Surrogate-model predictions

{"compound": "YGe (001) on top of BaNbO3 (100)", "method": "ML-r²SCAN+rVV10", "interface separation energy [J/m2]": 1.8}
{"compound": "Li (100) on top of V3S (110)", "method": "ML-r²SCAN+rVV10", "interface separation energy [J/m2]": 1.6}
{"compound": "Pm-3m YAg(100) on F-43m TaRuSb(110)", "method": "ML-r²SCAN+rVV10", "remark": "this method failed a lab check: work of separation", "interface separation energy [J/m2]": 3.2}
{"compound": "Co2Al9 (001) on top of Pt (110)", "method": "ML-r²SCAN+rVV10", "interface separation energy [J/m2]": 5.6}